Machine-learning estimates:

Calculations on AgIn5Se8 [Pmm2] with ML-r2SCAN meta-GGA yield a r2SCAN electronic dielectric constant of 7.42.

With ML-r²SCAN+rVV10, we obtain for Ba4OBr6 [P63mc, No. 186] a me* of 0.50 m_e.

With ML-r²SCAN+rVV10, we obtain for a dilute solid solution of magnesium in P [R-3m, No. 166] a heat of solution with respect to the pure elemental solute of -0.17 eV.

With an ML model of a learned potential, we obtain for non-crystalline Si0.8Sr0.11Mg0.09O1.45N0.24 a density of 2.69 g/cm3.

With ML-r²SCAN+rVV10, we obtain for non-crystalline Si58N36O6 (at.%, mass density 2.838 g cm⁻³) (remark: a learned potential made the glass) an E of 191 GPa.

With ML-r2SCAN meta-GGA, we obtain for HfCo2Si2 [P4/nmm, No. 129] a B0 of 205 GPa.

With ML-r2SCAN meta-GGA, we obtain for C9H6INO [P21/c, No. 14] (calculated at 300 K) a κ_lat without phonon-isotope scattering of 1.43 W/(m·K).

Calculations on amorphous As64Ta36 oxynitride with 19% N with ML-r2SCAN meta-GGA (remark: a learned potential made the glass) yield an energy of formation (E_form) of -1.98 eV/atom.

With ML-r²SCAN+rVV10, we obtain for Ta(110) deposited on wurtzite-structured AlN(11−20) (remark: this method failed a lab check) a work of separation W_sep of 2.74 J/m².

Calculations on Bi2SbTe2S [P-3m1] with ML-HSE06 hybrid DFT yield a predicted band gap of 0.13 eV.

With ML-r²SCAN+rVV10, we obtain for TiC(100)/monolayer Bi2Te3 an unrelaxed work of separation W_sep of 0.43 J/m².

Calculations on CsRbK2HfO4 [Ima2, No. 46] with ML-HSE06 hybrid DFT yield a clamped-ion dielectric permittivity ε(∞) of 2.66.

Calculations on the Al_Y + Y_Al antisite pair in YAl3 [P63/mmc, No. 194] (charge: 0) with ML-r2SCAN meta-GGA yield an energy required to interchange two atoms on nearby lattice sites of 3.41 eV.

With ML-r²SCAN+rVV10, we obtain for rhombohedral MgTiO3(0001) grown on monoclinic Ta2O5(110) (remark: this method failed a lab check) a work of separation W_sep of 1.92 J/m².

With ML-HSE06 hybrid DFT, we obtain for LiY3SbTeO10 [Pc, No. 7] an E_f of -2.46 eV/atom.

With ML-r2SCAN meta-GGA, we obtain for NbSb [P63/mmc, No. 194] a ħω_p of 2.98 eV.

With ML-r2SCAN meta-GGA, we obtain for Fe in Cu at 700 K a grain boundary segregation free energy of -0.14 eV.

Calculations on Mg2Sn3Ge2P6Se24 [R3] with ML-HSE06 hybrid DFT yield a predicted band gap of 1.21 eV.

Calculations on Sb on Al's site in Al2GeTe [I-42d] with an ML model of the study of a defect (r²SCAN+rVV10, against HSE06's band edges) (remark: further charges may be stable) yield a defect formation energy for a midgap Fermi level, minimized over the allowed atomic chemical potentials of 2.02 eV.

Calculations on BaMg3GeN4 [Cmce, No. 64] with ML-r2SCAN meta-GGA yield an effective mass of holes of 1.75 m_e.

With ML-r²SCAN+rVV10 with HSE06 band edges, we obtain for Immm Na2PtO2(001) on P-4m2 Ga2AsP(112) [zincblende (110)] a ΔEv (Na2PtO2 relative to Ga2AsP) of 0.53 eV.

With ML-r²SCAN with hybrid band edges, we obtain for a SiGe channel with an a-Zr0.7Ta0.3O2.15 dielectric (remark: a learned potential made the glass; this method failed a lab check) a ΔEc (Zr0.7Ta0.3O2.15 relative to SiGe) of 1.32 eV.

Calculations on bcc Na(110) grown on cubic MgPd(110) with ML-r²SCAN+rVV10 (remark: this method failed a lab check) yield a work of separation W_sep of 1.17 J/m².

Calculations on the CsCu2I3(010) surface [Cmcm, No. 63] with ML-r²SCAN+rVV10 yield an IP of 4.75 eV.

Calculations on tetragonal Y2BiO2(103) grown on cubic ZnSe(110) with ML-r²SCAN+rVV10 (remark: this method failed a lab check) yield a work of separation W_sep of 0.71 J/m².

Calculations on Ca5Cu2P [P-42m, No. 111] with ML-r2SCAN meta-GGA yield a shear modulus G of 17.2 GPa.

Calculations on AlGaAs (Al content 25%)/Zn0.0625Mg0.9375S0.8125Se0.1875, strained to InAs0.5625P0.4375 (001) with ML-HSE06+SOC (remark: this method failed a lab check) yield a ΔEc (Zn0.0625Mg0.9375S0.8125Se0.1875 relative to Al0.25Ga0.75As) of 0.65 eV.

Calculations on LaAu6In [Pmm2, No. 25] with ML-r2SCAN meta-GGA yield a shear modulus G of 19.2 GPa.

Calculations on non-crystalline Y2O3–Bi2O3–TiO2 (44.6 mol% Y2O3, 33.9 mol% Bi2O3, 21.4 mol% TiO2) with ML-r²SCAN+rVV10 (remark: a learned potential made the glass) yield an E of 76 GPa.

Calculations on MnSb2Se4 [R-3m, No. 166] with ML-r²SCAN+rVV10 yield an effective mass of holes of 0.58 m_e.

With ML-r2SCAN meta-GGA, we obtain for Ba3Sr2Tc20As10 [Cmmm] a predicted band gap of 0.00 eV.

Calculations on Sr3PbCl8 [R-3m, No. 166] with ML-r²SCAN+rVV10 yield an E_f of -2.49 eV/atom.